Estimated by a model fitted to DFT

Compound & Theory & Remark & Interfacial work of separation [J m⁻²] \\
\hline
cubic SrTl(110)/hexagonal AgCoO2(10-10) & ML-r²SCAN+rVV10 & this method failed a lab check: work of separation & 1.57 \\
cubic SiC2N4(100)/cubic RuSi(100) & ML-r²SCAN+rVV10 & - & 1.51 \\
cubic TiN(100)/cubic Th(110) & ML-r²SCAN+rVV10 & - & 1.67 \\
cubic K(110)/tetragonal NbAs(001) & ML-r²SCAN+rVV10 & - & 0.9 \\
cubic HfC(100)/tetragonal InGaSb2(100) [zincblende (110)] & ML-r²SCAN+rVV10 & this method failed a lab check: work of separation & 0.96 \\
cubic Cr(110)/cubic C(111) & ML-r²SCAN+rVV10 & this method failed a lab check: work of separation & 5.26 \\
trigonal Mg3Nb6O11(01-12)/trigonal CuScS2(11-20) & ML-r²SCAN+rVV10 & - & 1.56 \\
orthorhombic BaH2(001)/trigonal Mg3Sb2(0001) & ML-r²SCAN+rVV10 & - & 1.04 \\
tetragonal FePt(001)/cubic Ni3Ge(111) & ML-r²SCAN+rVV10 & - & 3.94 \\
cubic HoAs(100)/tetragonal In(101) & ML-r²SCAN+rVV10 & - & 0.88 \\
Pmmn Ag3Sn(100) on Pm-3m CoGa(110) & ML-r²SCAN+rVV10 & - & 2.09 \\
hexagonal Mg(10-10)/hexagonal ZrNi3(10-10) & ML-r²SCAN+rVV10 & - & 2.99 \\
rhombohedral ZrCl2(0001)/tetragonal ZnSnSb2(110) & ML-r²SCAN+rVV10 & - & 0.16 \\
Au(111)/BaO-terminated BaSnO3(001) (cubic perovskite type) & ML-r²SCAN+rVV10 & this method failed a lab check: a work of adhesion's change between two substrates & 0.58 \\
hexagonal Pm(0001)/cubic Ar(110) & ML-r²SCAN+rVV10 & this method failed a lab check: work of separation & 0.25 \\
rhombohedral KPrTe2(10-14)/cubic InSb(110) & ML-r²SCAN+rVV10 & - & 0.42 \\